Ba0.5Pb0.5TiO3/BiAl0.25Sc0.75O3 interface grown on PbSnO3(001) | an ML model of a dielectric-dependent hybrid with spin–orbit coupling (remark: this method failed a lab check) | hole barrier from the first layer into the second -0.04 eV
Sr2Co2Si5B2 (P-3m1), (01-11) surface | ML-RPBE | adsorption energy of H by RPBE -0.50 eV
β-Al1.5In0.25Ga0.25O3/β-Al1.25In0.25Ga0.5O3 interface grown on β-Al0.75Ga1.25O3(−201) | an ML model of a dielectric-dependent hybrid with spin–orbit coupling (remark: this method failed a lab check) | hole barrier from the first layer into the second -0.06 eV
InAs0.875Sb0.125/In0.6875Al0.3125P interface grown on InP(001) | ML-HSE06 with spin–orbit coupling (remark: this method failed a lab check) | electron barrier from the first layer into the second 0.88 eV
La0.5Bi0.5YO3/Ba0.5Pb0.5TiO3 interface grown on SrZrO3(001) | an ML model of a dielectric-dependent hybrid with spin–orbit coupling (remark: this method failed a lab check) | hole barrier from the first layer into the second 0.14 eV
trigonal SrMg2P2 (P-3m1) | ML-DFT-HSE06 | electronic permittivity 6.80
non-crystalline Si20.6Y12.8Ti2.1O64.5 | ML-DFT-r2SCAN (remark: a learned potential made the glass) | formation energy -3.25 eV/atom
monoclinic Na3ZnB5O10 (P2_1/c) | ML-DFT-r2SCAN | electron effective mass 0.60 electron masses
tetragonal Zr4CaAl3 (I4/mcm) | ML-DFT-r2SCAN | predicted band gap 0.00 eV
AuCu/H-terminated diamond(111) interface | ML-DFT-r2SCAN | interface energy -0.12 J/m²
monoclinic GaNbO4 (C2/m) | ML-DFT-HSE06 | static dielectric constant 15.4
Pm-3n Mo3Si(111) on Immm Sr2PdO3(001) | ML-r2SCAN+rVV10 with HSE06 band edges (remark: this method failed a lab check) | electron barrier 0.45 eV
orthorhombic SrZrBeAg4S6 (Pbcn) | ML-DFT-r2SCAN | hole mass 0.90 m_e
orthorhombic Pt2B (Pnma) | ML-DFT-r2SCAN | phonon-limited resistivity at 300 K 20.4 μΩ cm
Fm-3m LaS(100) on I-42d AgGaS2(101) | ML-r2SCAN+rVV10 (remark: this method failed a lab check) | work of separation 1.31 J/m²
a-HfO2 with a Cu3Ga overlayer, with 4.5 interfacial O atoms per nm² | ML-DFT-r2SCAN (remark: a learned potential made the glass) | unrelaxed work of separation 2.90 J/m²